# Properties predicted by machine learning for possibly hypothetical materials

Crystal	Space group	System	Method	Result
Hf3Pt	Pm-3m, cubic	-	ML-r²SCAN	formation energy with spin-orbit coupling -0.53 eV/atom
Sb12Te19	R-3m, rhombohedral	-	ML-r²SCAN+rVV10	magnetic moment 0.000 μB per atom
Fe8Sb3Te4IrRu2	P4/nmm, tetragonal	-	ML-r²SCAN+rVV10	permittivity at 633 nm (ε1) 1.0
NbLa2SnN	Cm, monoclinic	-	ML-r²SCAN	density 6.97 g/cm³
TeSeO4	P63mc, hexagonal	-	ML-r²SCAN+rVV10	predicted gap slope with log volume 0.69 eV
Rb2Zn3PuO6	R3	-	ML-r²SCAN shifted to the HSE06 gap	onset of direct absorption at 10 per μm 4.25 eV
NaH2AsO4	Pna21, orthorhombic	-	ML-r²SCAN	strongest infrared line 2883 cm-1
Ba2PtAu	Amm2, orthorhombic	-	ML-r²SCAN	rms Fermi velocity 5.91 ×10⁵ m/s
Ba5LaZrInBi6	C2/m	-	ML-r²SCAN+rVV10	states at Fermi level with spin-orbit coupling 0.237 per eV per atom
HgYAlO2	I4mm	-	ML-r²SCAN	wavelength (dip in reflectance) 453 nm
Rb2Cd4Co3Ni6Sb4As	Amm2, orthorhombic	-	ML-r²SCAN	cohesive energy 3.18 eV/atom
YMn2Hf	Cmcm	-	ML-r²SCAN	states at Fermi level with spin-orbit coupling 0.79 per eV per atom
Hg2WO4 (mercurous tungstate)	C2/c, monoclinic	-	ML-DD-r²SCANH with spin-orbit coupling	excess of the least direct gap over the band gap by DD-r2SCANH 0.154 eV
Sc2Hf2O5S2	I4/mmm, tetragonal	-	ML-r²SCAN	reflectance below the gap 0.151
CaMnAl2O6	P21/c, monoclinic	-	ML-r²SCAN+U shifted to the HSE06 gap	onset of direct absorption at 1 per μm 3.95 eV
Ba3MgSi2Ni6Ge10	R3m, rhombohedral	-	ML-r²SCAN	universal anisotropy index 0.38
CrGeNbO6	P42nm, tetragonal	-	ML-r²SCAN+U shifted to the HSE06 gap	birefringence at 589 nm 0.125
N5H7FO4	P21/c	-	ML-r²SCAN with spin–orbit coupling	valence spin splitting 0.00 meV
Be2Sn2AsP3	C2, monoclinic	-	ML-r²SCAN	hole Frohlich coupling 0.177
Pb4Zr2Ta2O13	P1, triclinic	calculated at 300 K	ML-r²SCAN	lattice thermal conductivity in 100 nm grains 1.07 W/(m K)
PtAg6Au5	Immm, orthorhombic	-	ML-r²SCAN	hydrostatic bulk modulus 135 GPa
Imma SiB3(010)/P4/nmm Bi2OS2(001) interface	-	-	ML-r²SCAN+rVV10	shortest distance across 1.98 Å
Ti2Pt8Si	Immm	-	ML-r²SCAN	elastic constant (C44) 87.8 GPa
Cs2RuF8	C2/m, monoclinic	-	ML-r²SCAN	elastic constant (C12) 12 GPa